# Output of a DFT surrogate for materials that may not exist

[ML-HSE06] AgNaSi2Se5 (space group P21/c, monoclinic): predicted band gap = 2.77 eV
[ML-HSE06] Cs3SeBr (space group Cmcm): predicted band gap = 2.64 eV